At the ML-r2SCAN level, La2Ni3Fe5 (space group P-4m2) shows a reflectance (550 nm) of 57 %.

At the ML-r2SCAN level, AgGaGe4 (space group P2/c) shows a reflectance (550 nm) of 54 %.

At the ML-r2SCAN level, ZrIrB (space group C2/m) shows a reflectance (550 nm) of 50 %.

At the ML-r2SCAN level, Fe2RhAu2 (space group C2/m) shows a reflectance (550 nm) of 60 %.

According to ML-r2SCAN, Cu3Ru (space group Pnma) has a reflectance (550 nm) of 66 %.

At the ML-r2SCAN level, Ba2PdZn (space group Fm-3m) shows a reflectance (550 nm) of 46 %.

According to ML-r2SCAN, Sr3Ca3Nb2Ag2Sn2 (space group P6_3/mmc) has a reflectance (550 nm) of 50 %.

At the ML-r2SCAN level, Hf2Fe3Zn (space group P6_3/mmc) shows a reflectance (550 nm) of 57 %.

According to ML-r2SCAN, In2Rh3CuSi4 (space group P-4m2) has a reflectance (550 nm) of 51 %.

At the ML-r2SCAN level, Ti2AgC (space group R-3m) shows a reflectance (550 nm) of 41 %.

At the ML-r2SCAN level, Sr2BIn4 (space group P3_221) shows a reflectance (550 nm) of 59 %.

According to ML-r2SCAN, Sr15La2SiRh4 (space group Pm) has a reflectance (550 nm) of 49 %.